Task: estimate the ML-HSE06 + SOC result for the In₀.₀₆₂₅Ga₀.₉₃₇₅N/Mg₀.₁₈₇₅Zn₀.₈₁₂₅O interface grown on ZnO(0001) (remark: this method failed a lab check).
Answer: valence band discontinuity ΔEv (positive if higher in In₀.₀₆₂₅Ga₀.₉₃₇₅N) 0.2 eV

Task: estimate the ML-HSE06 + SOC result for InP/Hg0.25Mg0.75S0.3125Se0.6875 on InP(001) (remark: this method failed a lab check).
Answer: valence band discontinuity ΔEv (positive if higher in InP) 0.8 eV

Task: estimate the ML-HSE06 + SOC result for Si0.125Ge0.875/Si0.96875Ge0.03125 on Si0.5Ge0.5(001) (remark: this method failed a lab check).
Answer: valence band discontinuity ΔEv (positive if higher in Si₀.₁₂₅Ge₀.₈₇₅) 0.6 eV

Q: What does ML-HSE06 + SOC give for InAs/Al0.25Ga0.75As0.625Sb0.375 on GaAs(001) (remark: this method failed a lab check)?
A: The valence band discontinuity ΔEv (positive if higher in InAs) is -0.1 eV.

Q: What does ML-HSE06 + SOC give for the Al₀.₉₃₇₅Ga₀.₀₆₂₅P/Zn₀.₈₁₂₅Cd₀.₁₈₇₅Se interface grown on InP(001) (remark: this method failed a lab check)?
A: The valence band discontinuity ΔEv (positive if higher in Al₀.₉₃₇₅Ga₀.₀₆₂₅P) is 0.2 eV.

Task: estimate the ML-HSE06 + SOC result for the Ge/In₀.₁₂₅Al₀.₀₆₂₅Ga₀.₈₁₂₅As interface grown on GaAs(001) (remark: this method failed a lab check).
Answer: valence band discontinuity ΔEv (positive if higher in Ge) 0.5 eV

Task: estimate the ML-HSE06 + SOC result for the In₀.₆₂₅Ga₀.₃₇₅As₀.₆₈₇₅P₀.₃₁₂₅/In₀.₈₇₅Al₀.₁₂₅P interface grown on In₀.₂₅Al₀.₇₅As(001) (remark: this method failed a lab check).
Answer: valence band discontinuity ΔEv (positive if higher in In₀.₆₂₅Ga₀.₃₇₅As₀.₆₈₇₅P₀.₃₁₂₅) 0.4 eV

Task: estimate the ML-HSE06 + SOC result for the In₀.₆₂₅Al₀.₃₇₅As₀.₂₅P₀.₇₅/GaAs interface grown on In₀.₁₂₅Al₀.₈₇₅As(001) (remark: this method failed a lab check).
Answer: valence band discontinuity ΔEv (positive if higher in In₀.₆₂₅Al₀.₃₇₅As₀.₂₅P₀.₇₅) -0.5 eV